A fitted model's guesses for real and hypothetical materials (not calculations).

We ran ML-r²SCAN+rVV10 with HSE06 band edges on La on Cd's site in Ag2CdGeTeSe3 in Cm (in the growth that favours it most) (remark: further charges may be stable) and found that its defect formation enthalpy with the Fermi energy at midgap is 1.45 eV. When monolayer h-BN on Co(0001) is calculated with ML-r²SCAN+rVV10 with HSE06 band edges (remark: this method failed a lab check), the Φ$_{Bn}$ is 2.11 eV. When an isolated Ca solute atom in Mg (magnesium) in C2/m, No. 12 is calculated with ML-r²SCAN+rVV10, the enthalpy of solution from the pure element is 0.17 eV. When FePbO3 in P-1 is calculated with ML-r²SCAN, the K$_{0}$ is 110 GPa. We ran ML-r²SCAN on Sn3V on amorphous Al2O3 (remark: a learned potential made the glass) and found that its work of adhesion W$_{ad}$ for rigid separation is 0.46 J/m^2. We ran ML-GGA-PBEsol on ScCr2Zn3 in Cmmm and found that its modulus of elasticity in shear is 54 GPa. We ran ML-HSE on Ta$_{2}$Br$_{8}$H in I422, No. 97 and found that its estimated bandgap energy is 1.14 eV. We ran ML-r²SCAN on Ga$_{4}$Zn$_{2}$Se$_{5}$S$_{3}$ in Cm, No. 8 and found that its hole effective mass m$_{h}$* is 0.84 m_e. We ran ML-r²SCAN on the (102) face of Pt$_{3}$Hf$_{4}$Y in P4mm, No. 99 and found that its work function Φ is 3.74 eV. We ran ML-HSE06 with spin–orbit coupling on GaAs0.5625Sb0.4375/ZnS0.625Se0.125Te0.25 on InP(001) (remark: this method failed a lab check) and found that its band offset CBM(second layer) − CBM(first layer) is 0.21 eV. When ScAuBaTe$_{3}$ in P2$_{1}$/m, No. 11 (temperature: 300) is calculated with ML-r²SCAN+rVV10, the Tr(κ$_{L}$)/3 of the isotopically pure material at 300 K (BTE, r2SCAN functional) is 1.05 W/(m K). We ran ML-r²SCAN on In$_{2}$O$_{3}$-ZnO-Al$_{2}$O$_{3}$ glass (molar ratio 71.9:24.6:3.5) (remark: a learned potential made the glass) and found that its ε$_{s}$ is 15.5. When antisite cesium on the sulfur sublattice (Cs$_\text{S}$) in Cs$_{2}$SH$_{2}$Se in Pm, No. 6 (in the growth environment that most promotes this defect) is calculated with ML-r²SCAN+rVV10 with HSE06 band edges (remark: further charges may be stable), the defect formation enthalpy with the Fermi energy at midgap is 2.13 eV. When the (100) face of NbTlF in P4/nmm, No. 129 is calculated with ML-r²SCAN, the work function Φ is 3.56 eV. We ran ML-r²SCAN+rVV10 with HSE06 band edges on arsenic-site tin (Sn$_\text{As}$) in Al$_{2}$K$_{3}$As$_{3}$ in P2$_{1}$/m, No. 11 (in the growth environment that most promotes this defect) (remark: further charges may be stable) and found that its defect formation enthalpy with the Fermi energy at midgap is 0.64 eV. When PbW$_{7}$CeCa$_{23}$Se$_{48}$ in P$\bar{1}$, No. 2 is calculated with ML-r²SCAN, the formation energy is -1.48 eV/atom. When an In$_{0.9375}$Ga$_{0.0625}$As$_{0.9375}$Sb$_{0.0625}$/In$_{0.6875}$Al$_{0.125}$Ga$_{0.1875}$As heterostructure, coherently strained to (001)-oriented In$_{0.8125}$Al$_{0.1875}$P is calculated with ML-HSE06 with spin–orbit coupling (remark: this method failed a lab check), the band offset CBM(second layer) − CBM(first layer) is 0.23 eV. We ran ML-r²SCAN+rVV10 on the MgCl$_{2}$ (0001)/BaSnO$_{3}$ (100) interface (remark: this method failed a lab check) and found that its work of separation per unit area is 0.29 J/m^2. When GaMg$_{2}$PN$_{4}$ in Pc, No. 7 is calculated with ML-r²SCAN (remark: without LO-TO splitting), the highest Γ-point phonon frequency is 934 1/cm. When the (121) face of BiNbO$_{4}$ (bismuth niobate) in I4$_{1}$/a, No. 88 (from the bulk band edges) is calculated with ML-HSE, the ionization potential (IP) is 7.73 eV. When the interface between ScBa$_{0.19}$O$_{1.71}$ and InGaAs$_{2}$ is calculated with ML-r²SCAN with hybrid band edges (remark: a learned potential made the glass; this method failed a lab check), the ΔE$_{c}$ (insulator minus the semiconductor) is 2.81 eV. When amorphous Te54Co24In22 oxide is calculated with ML-r²SCAN+rVV10 (remark: a learned potential made the glass), the material density is 5.71 g/cc. We ran ML-PBEsol+U on MnLi$_{2}$NaO$_{4}$ in Pmn2$_{1}$, No. 31 and found that its high-frequency dielectric constant is 3.49. When Mn$_{3}$HfLiSi$_{8}$B$_{48}$ in Pm, No. 6 is calculated with ML-r²SCAN, the formation energy is -0.10 eV/atom. We ran ML-GGA-PBEsol on WMo5 in Cmmm and found that its formation energy is 0.01 eV/atom. We ran ML-HSEsol on Ca$_{3}$Si$_{4}$P$_{6}$ in P2$_{1}$/m, No. 11 and found that its high-frequency dielectric constant is 8.6. When the (100) face of SnAlNa$_{2}$O$_{3}$ in Pnma, No. 62 is calculated with ML-r²SCAN, the ionization potential (IP) is 3.64 eV. We ran ML-r²SCAN on Ge and Hf on each other's sites in HfGe in Pnma (charge: 0) and found that its E$_{f}$ (close antisite pair) is 4.94 eV. We ran ML-r²SCAN with hybrid band edges on the interface between Hf$_{0.3}$Zr$_{0.7}$O$_{2}$ and Ge (remark: a learned potential made the glass; this method failed a lab check) and found that its ΔE$_{c}$ (insulator minus the semiconductor) is 2.25 eV. When Mo (110) on top of Al-ended V$_{2}$AlC (0001) is calculated with ML-r²SCAN+rVV10 (remark: this method failed a lab check), the interface separation energy is 4.54 J/m^2. When VTiCrS$_{4}$ in Cm, No. 8 is calculated with ML-r²SCAN, the estimated bandgap energy is 0.11 eV. We ran ML-HSE on amorphous Ga27Si15Te58 (remark: a learned potential made the glass) and found that its estimated E$_{gap}$ (excl. tail states) is 1.76 eV.